Surrogate-model predictions

{"formula": "4H-carborundum", "sg": "P63mc, hexagonal", "case": "N–Mn complex (N_i–Mn_i)", "xc": "estimated HSE06", "binding energy of the complex for Mn_i[2+] + N_i[0] ⇌ (Mn_i–N_i)[2+] (> 0 is attractive) [eV]": 2.16}